Machine-learning estimates, not calculations

Q: What does ML-estimated r²SCAN+rVV10 give for Pm-3m MgAu(111) on Pm-3m HfRu(111)?
A: The W_sep is 4.09 J/m2.

Task: estimate the ML-estimated r²SCAN+rVV10 result for Fm-3m TiN(100) on I4/mmm Rb2CaH4(001) (remark: this method failed a lab check: work of separation).
Answer: W_sep 0.4 J/m2

Task: estimate the ML-estimated r²SCAN+rVV10 result for Cu(001) on Al-ended AlB2(0001) (aluminium diboride structure) (remark: this method has passed no lab check, and failed one on pairs that react).
Answer: W_sep 3.42 J/m2

Q: What does ML-estimated r²SCAN+rVV10 give for Pm-3m Ti3AlN(110) deposited on P6_222 NbSi2(10-10)?
A: The W_sep is 4.33 J/m2.

Q: What does ML-estimated r²SCAN+rVV10 give for P4_2/mnm RuO2(110) deposited on Fm-3m Th(111)?
A: The W_sep is 5.23 J/m2.

Task: estimate the ML-estimated r²SCAN+rVV10 result for Pm-3m Ni3Si(100) on Fm-3m YB12(100).
Answer: W_sep 4.71 J/m2

Q: What does ML-estimated r²SCAN+rVV10 give for Pm-3m NdZn(110) deposited on R-3c NaNO3(11-20) (remark: this method failed a lab check: work of separation)?
A: The W_sep is 1.41 J/m2.

Q: What does ML-estimated r²SCAN+rVV10 give for Fm-3m Co2MnSi(110) deposited on Fm-3m Na2Se(110) (remark: this method failed a lab check: work of separation)?
A: The W_sep is 0.92 J/m2.

Task: estimate the ML-estimated r²SCAN+rVV10 result for P4_2/n Hf3Ge(100) deposited on P4/nmm BiOCl(001) (remark: this method failed a lab check: work of separation).
Answer: W_sep 1.07 J/m2

Task: estimate the ML-estimated r²SCAN+rVV10 result for Im-3m Na(110) deposited on Pm-3m TbMg(111).
Answer: W_sep 0.88 J/m2

Task: estimate the ML-estimated r²SCAN+rVV10 result for Pm-3m HfRu(110) on P6322 Ni3N(0001).
Answer: W_sep 4.83 J/m2

Task: estimate the ML-estimated r²SCAN+rVV10 result for P4/mmm FePt(100) deposited on R-3c LaCuO3(01-12).
Answer: W_sep 4.34 J/m2

Task: estimate the ML-estimated r²SCAN+rVV10 result for I4_1md NbAs(103) deposited on Pnma Ni2Ge(100).
Answer: W_sep 2.24 J/m2

Q: What does ML-estimated r²SCAN+rVV10 give for Im-3m W(110) deposited on R-3m KPrO2(10-14) (remark: this method failed a lab check: work of separation)?
A: The W_sep is 0.93 J/m2.

Task: estimate the ML-estimated r²SCAN+rVV10 result for Fddd TiSi2(010) deposited on Cmcm ScGe(010).
Answer: W_sep 2.29 J/m2

Q: What does ML-estimated r²SCAN+rVV10 give for I4/mmm In(110) deposited on Pbca ZnAs(010) (remark: this method failed a lab check: work of separation)?
A: The W_sep is 0.9 J/m2.

Task: estimate the ML-estimated r²SCAN+rVV10 result for a Ni(111)/LiTaO3(10−10) stack (remark: this method failed a lab check: a work of adhesion's change between two substrates).
Answer: W_sep 1.46 J/m2

Task: estimate the ML-estimated r²SCAN+rVV10 result for P6_3/mmc Ti(10-10) deposited on P6_3/mmc NiAs(10-11).
Answer: W_sep 4.14 J/m2

Q: What does ML-estimated r²SCAN+rVV10 give for P6/mmm TaB2(0001) on P4/mmm Ba2Nb5O9(001)?
A: The W_sep is 2.08 J/m2.

Task: estimate the ML-estimated r²SCAN+rVV10 result for F-43m YPtSb(100) deposited on Fm-3m SrTe(100).
Answer: W_sep 1.25 J/m2

Task: estimate the ML-estimated r²SCAN+rVV10 result for Pbcn FeAl3Si2(001) deposited on Pm-3m SrMg(110).
Answer: W_sep 2.08 J/m2

Task: estimate the ML-estimated r²SCAN+rVV10 result for Fm-3m Pt(110) deposited on R-3m KPrS2(0001) (remark: this method failed a lab check: work of separation).
Answer: W_sep 0.69 J/m2

Q: What does ML-estimated r²SCAN+rVV10 give for I4/mcm Ni2B(110) deposited on Fm-3m LiF(100) (remark: this method failed a lab check: work of separation)?
A: The W_sep is 0.57 J/m2.

Q: What does ML-estimated r²SCAN+rVV10 give for Pm-3m ZrIr3(111) deposited on Pnma Cr3C2(001)?
A: The W_sep is 4.85 J/m2.

Task: estimate the ML-estimated r²SCAN+rVV10 result for P-3m1 HfTe2(0001) deposited on I4_1/amd TiO2(101) (remark: this method failed a lab check: work of separation).
Answer: W_sep 0.3 J/m2

Q: What does ML-estimated r²SCAN+rVV10 give for I4/mmm Ba2ZnN2(001) deposited on Pnnm FeAs2(101)?
A: The W_sep is 1.03 J/m2.

Task: estimate the ML-estimated r²SCAN+rVV10 result for Pmmn Cu3Al(001) deposited on P4/nmm SrHBr(001) (remark: this method failed a lab check: work of separation).
Answer: W_sep 0.38 J/m2

Task: estimate the ML-estimated r²SCAN+rVV10 result for a Rh(111)/SnO2(101) stack (remark: this method failed a lab check: a work of adhesion's change between two substrates).
Answer: W_sep 2.02 J/m2

Task: estimate the ML-estimated r²SCAN+rVV10 result for P-3m1 CaCd2P2(10-11) on R-3c Al2O3(11-23).
Answer: W_sep 1.28 J/m2

Q: What does ML-estimated r²SCAN+rVV10 give for P2/c ScTaO4(010) deposited on Fm-3m BaTe(100)?
A: The W_sep is 1.04 J/m2.

Task: estimate the ML-estimated r²SCAN+rVV10 result for P6_3/mcm Y5Si3(0001) deposited on P6_3/mmc BN(0001) (remark: this method failed a lab check: work of separation).
Answer: W_sep 0.57 J/m2

Task: estimate the ML-estimated r²SCAN+rVV10 result for Pm-3m CoGa(110) deposited on Pnma MoO3(100) (remark: this method failed a lab check: work of separation).
Answer: W_sep 1.02 J/m2